A fitted model's guesses for possibly hypothetical materials

Crystal	Method	Remark	Young's modulus [GPa]
a-La0.69Al0.31Ox	ML-r2SCAN+rVV10	a learned potential made the glass	85
a-Zn0.49Sn0.4Mg0.11O1.4	ML-r2SCAN+rVV10	a learned potential made the glass	116
a-Hf0.52Ta0.37Al0.07Zr0.04O2.15	ML-r2SCAN+rVV10	a learned potential made the glass	126
amorphous Sb18Si42Se27Te13	ML-r2SCAN+rVV10	a learned potential made the glass	33.0
amorphous lanthanum magnesium strontium oxynitride (La0.85Mg0.08Sr0.07O1.3N0.083)	ML-r2SCAN+rVV10	a learned potential made the glass	74
a-La0.37Ti0.36Nb0.27O1.95	ML-r2SCAN+rVV10	a learned potential made the glass	90
amorphous boron silicon oxynitride (B0.61Si0.39O1.13N0.377)	ML-r2SCAN+rVV10	a learned potential made the glass	61
a-Hf0.4K0.32Al0.28O1.38	ML-r2SCAN+rVV10	a learned potential made the glass	76
amorphous gallium silicon zirconium oxynitride (Ga0.49Si0.42Zr0.09O0.971N0.523)	ML-r2SCAN+rVV10	a learned potential made the glass	127
a-ZnInGaOx (Zn:In:Ga = 36:35:29)	ML-r2SCAN+rVV10	a learned potential made the glass	102
a-Si0.77P0.14Al0.09Ox	ML-r2SCAN+rVV10	a learned potential made the glass	66
amorphous Si92W8 oxide	ML-r2SCAN+rVV10	a learned potential made the glass	63
amorphous Ti43Al38Ga19 oxide	ML-r2SCAN+rVV10	a learned potential made the glass	133
a-Sn0.64Si0.36Ox	ML-r2SCAN+rVV10	a learned potential made the glass	90
a-S0.56Te0.24In0.2	ML-r2SCAN+rVV10	a learned potential made the glass	26.3
a-Si0.47N0.43O0.1 (3.317 g/cm3)	ML-r2SCAN+rVV10	a learned potential made the glass	283